Machine-learning estimates, not calculations

At the ML-predicted HSE06 level, the Cr_i-Si_i complex in diamond cubic Si (Fd-3m) shows a binding energy (positive if they attract) (Cr_i(+1) + Si_i(0) → Cr_i–Si_i(+1)) of 1.56 eV. According to ML-HSE06, the Co_i defect next to Y occupying one Hf site in monoclinic HfO2 has a binding energy of the +2 complex of 0.94 eV. At the ML-predicted HSE06 level, one Li atom in an interstitial position next to substitutional S on the N site in wurtzite GaN (P63mc) shows a binding energy (positive if they attract) (between neutral defects) of -0.42 eV. At the ML-estimated HSE06 level, the nearest-neighbour pair of C substituting for Ce and Cd substituting for Ce in fluorite CeO2 shows a binding energy in the neutral charge state of 1.24 eV. At the ML-HSE06 level, the first-neighbour pair formed by one Ag atom in place of a host Cd atom and the K interstitial in zinc-blende CdTe (F-43m) shows a complex binding energy with E_F at the conduction band's bottom of 0.45 eV. According to estimated HSE06, a complex of a single Mg atom replacing In and one Cl atom in an interstitial position at nearest-neighbour separation in bixbyite In2O3 has a stabilization energy of the pair in Mg_In(0) + Cl_i(+1) → Mg_In–Cl_i(+1) of 0.61 eV. According to estimated HSE06, the Be_W-Mo_W pair in bulk 2H-WSe2 has a complex binding energy, Be_W(-1) + Mo_W(0) → Be_W–Mo_W(-1) of 0.02 eV. At the surrogate HSE06 level, titanium substituting for gallium next to an oxygen atom at an interstitial site in CuAu-type InGaAs2 (an ordered alloy) shows a binding energy at E_F = the valence band's top of 0.32 eV. At the estimated HSE06 level, the Ca_Ti-S_O complex in rutile TiO2 shows a binding energy (positive if they attract) (Ca_Ti(-2) + S_O(0) → Ca_Ti–S_O(-2)) of 0.04 eV. According to ML-predicted HSE06, boron substituting for aluminum paired with zinc substituting for aluminum in α-Al2O3 has a complex binding energy, B_Al(+1) + Zn_Al(+1) → B_Al–Zn_Al(+2) of 0.29 eV. According to ML-estimated HSE06, As substituting for Si paired with Ge at a C site in 4H-SiC has a binding energy of the neutral pair of 0.26 eV. According to ML-predicted HSE06, a complex of an interstitial H atom and Mg substituting for Ge at nearest-neighbour separation in diamond-cubic Ge (Fd-3m) has a complex binding energy with E_F at the valence band's top of 1.1 eV. According to ML-estimated HSE06, a complex of a Cu_Si substitution and Na replacing a Si atom in α-quartz SiO2 has a binding energy (positive if they attract) (Fermi level at the valence band's top) of 2.1 eV. At the estimated HSE06 level, a Ta atom occupying a Zn site beside Na at an In site in InGaZnO4 (P2/m) (an ordered alloy) shows a binding energy (positive if they attract) (Na_In(-1) + Ta_Zn(+3) → Na_In–Ta_Zn(+2)) of 1.17 eV. According to ML-HSE06, the H_i defect directly beside substitutional Sn on the Al site in wurtzite AlN (P63mc) has a Fermi-level-dependent binding energy at the valence band's top of -0.52 eV.